These notes report only estimates from a machine-learned model of what the named methods would give, not calculations or measurements. Some random noise has been added.

We consider a complex of a S-for-O substitution and a Ta-for-Sc substitution in C-type Sc$_{2}$O$_{3}$, for which the ML-predicted DFT-HSE06 binding energy (positive if they attract) (between neutral defects) is about -0.1 eV.
Entry for interstitial C next to interstitial Pd in wurtzite AlN (P63mc): ML-predicted DFT-HSE06 E_bind for neutral pair from neutral constituents (positive if bound) = 3.7 eV.
[ML-predicted DFT-r2SCAN] The dopant segregation energy for an extra N atom between lattice sites at the junction of VRh3 and Si(111) (remark: an idealized interface) is -1.4 eV.
The value we adopt for the ML-predicted DFT-r2SCAN relaxed work of separation (cost per unit area of detaching the film, with the impurity on the more favourable face) of the interface between Rh(001) and rutile-type SnO2(110) containing 1.2e15 Mg atoms per square centimetre (remark: not checked against measurements) is about 1.84 J/m².
